A fitted model's guesses (not first-principles results):

ML-r²SCAN with HSE06's shift predicts that amorphous NiGa alloy (atomic ratio Ni:Ga = 82:18) (remark: a learned potential made the glass; this method failed a lab check) has a predicted E_Tauc of 3.05 eV.
ML-DFT (r2SCAN) predicts that B on amorphous ZrO2 (remark: a learned potential made the glass; this method failed a lab check) has an effective work function of the metal on the dielectric of 3.92 eV.
ML-hybrid DFT (HSE06) gives Gd2MoO5 (P21/c) a high-frequency dielectric constant ε∞ of 5.10.
ML-DFT (r2SCAN) predicts that an amorphous SiO2–HfO2 dielectric stack incorporating a layer of P–Nd–O with cation fractions of 75% P and 25% Nd (remark: a learned potential made the glass; this method failed a lab check; the HfO2 is largely crystalline) has a threshold voltage shift of -0.495 V.